Estimates, from a fitted model

Al7Ca9Na5Te21F2: ML-estimated atomic volume Ω = 30 Å³
As discussed, the ML-estimated average atomic volume of K2O6Se2Zn is 15.49 Å³/atom.
Hint: SiC0.94N0.06 has an ML-estimated mean atomic volume of 10.5 Å³.
CuTeSb2 sample notes — ML-estimated atomic volume should be 25.3 Å³.
Ti2AlO is characterized by a room-temperature ML-estimated atomic volume of 12.8 Å³.
Ag12Eu3Ca6P10 features an ML-estimated volume per atom of 21 Å^3.
> what's the room-temperature ML-estimated volume per atom of NaDyH2C2SeO9 (No. 14)?
11.75 Å³/atom
One useful number: Hf5Ca4Si4S22 has an ML-estimated average volume per atom of 22 Å³.
The ML-estimated mean atomic volume of TlV3Ca5O13 has a value of 13.9 Å³.
// MnLiSb: ML-estimated atomic volume Ω is 22 Å³ per atom
ML-estimated average atomic volume of CeTe5H12N6O24 at 300 K: 12.6 Å³
Subject: Bi2InLi3 ML-estimated volume per atom V₀
Hi, the value is 23.2 Å³.